Estimates for ideal, clean interfaces

Compound, Functional, Remark, Result
P63/mmc Mg(10-11) on Immm V3B4(001), ML-predicted r2SCAN+rVV10, -, work of interfacial separation 3.18 J m⁻²
YPd3(111) on BaNbO3(111), ML-predicted r2SCAN+rVV10, -, work of interfacial separation 3.52 J m⁻²
Mg(10-10) on A15 W(110), ML-predicted r2SCAN+rVV10, -, work of interfacial separation 2.86 J m⁻²
Pb(100) on AlB2(0001), ML-predicted r2SCAN+rVV10, -, work of interfacial separation 1.25 J m⁻²
InBi(001) on rhombohedral Al2O3(11-23), ML-predicted r2SCAN+rVV10, this method failed a lab check: work of separation, work of interfacial separation 0.63 J m⁻²
Pnma FeB(210) on Fm-3m Co2FeAl(100), ML-predicted r2SCAN+rVV10, -, work of interfacial separation 4.23 J m⁻²
Pnma ZrGe(001) on Fd-3m La2Hf2O7(110), ML-predicted r2SCAN+rVV10, this method failed a lab check: work of separation, work of interfacial separation 1.17 J m⁻²
Pm-3m SmRh(100) on P6422 TaSi2(0001), ML-predicted r2SCAN+rVV10, -, work of interfacial separation 4.36 J m⁻²
YNiSb(110) on La3TaO7(001), ML-predicted r2SCAN+rVV10, -, work of interfacial separation 1.49 J m⁻²
R-3c RhF3(01-12) on P42/mnm SnO2(100), ML-predicted r2SCAN+rVV10, -, work of interfacial separation 1.54 J m⁻²
PbBr2(001) on TiO2(101) (P4_2/mnm), ML-predicted r2SCAN+rVV10, -, work of interfacial separation 0.45 J m⁻²
Na(110) on ZnGeAs2(110), ML-predicted r2SCAN+rVV10, this method failed a lab check: work of separation, work of interfacial separation 1.29 J m⁻²
Cs2PtCl6(111) on CsO(010), ML-predicted r2SCAN+rVV10, -, work of interfacial separation 0.5 J m⁻²
IrO2(100) on HoTe(100), ML-predicted r2SCAN+rVV10, -, work of interfacial separation 2.96 J m⁻²
NbIr(101) on rhombohedral Ga2O3(0001), ML-predicted r2SCAN+rVV10, this method failed a lab check: work of separation, work of interfacial separation 2.51 J m⁻²
AgMg(110) in contact with PdSi(011), ML-predicted r2SCAN+rVV10, "this method has passed no lab check, and failed one on pairs that react", work of separation (WoS) 2.25 J m⁻²
F-43m BeTe(110) on Ibam SiSe2(010), ML-predicted r2SCAN+rVV10, -, work of interfacial separation 0.15 J m⁻²
WC(10-10) on Ti2AlN(0001), ML-predicted r2SCAN+rVV10, -, work of interfacial separation 6.49 J m⁻²
Mo3Si(110) on Tc(10-11), ML-predicted r2SCAN+rVV10, -, work of interfacial separation 5.37 J m⁻²
Y2BiO2(101) on TiSi(110), ML-predicted r2SCAN+rVV10, -, work of interfacial separation 1.34 J m⁻²
Fd-3m ZnGa2O4(110) on Pnma SrSnO3(001), ML-predicted r2SCAN+rVV10, -, work of interfacial separation 2.72 J m⁻²
Pm-3n Mo3Ge(100) on Fm-3m Al(100), ML-predicted r2SCAN+rVV10, -, work of interfacial separation 3.82 J m⁻²
P63/mmc Ti2AlC(0001) on P63/mmc VP(10-10), ML-predicted r2SCAN+rVV10, -, work of interfacial separation 3.83 J m⁻²
CoSi(110) on YRh2(110), ML-predicted r2SCAN+rVV10, -, work of interfacial separation 3.89 J m⁻²
TbZn(110) on YNi2(111), ML-predicted r2SCAN+rVV10, -, work of interfacial separation 2.64 J m⁻²
Ni(111) in contact with Ta3N5(110), ML-predicted r2SCAN+rVV10, this method failed its lab check, work of separation (WoS) 2.25 J m⁻²
TiAl(101) in contact with TiSi(210), ML-predicted r2SCAN+rVV10, "this method has passed no lab check, and failed one on pairs that react", work of separation (WoS) 3.04 J m⁻²
Zr3O(11-23) on hexagonal GaN(10-10), ML-predicted r2SCAN+rVV10, this method failed a lab check: work of separation, work of interfacial separation 2.92 J m⁻²
Mn2Au(001) on Li2ZrF6(10-10), ML-predicted r2SCAN+rVV10, this method failed a lab check: work of separation, work of interfacial separation 0.63 J m⁻²
Pm-3n V3Sn(111) on F-43m NiMnSb(111), ML-predicted r2SCAN+rVV10, -, work of interfacial separation 3.89 J m⁻²
Rh(100) on TiSb2(101), ML-predicted r2SCAN+rVV10, -, work of interfacial separation 4.07 J m⁻²
Cu6Sn5(110) on TmAu(111), ML-predicted r2SCAN+rVV10, -, work of interfacial separation 2.48 J m⁻²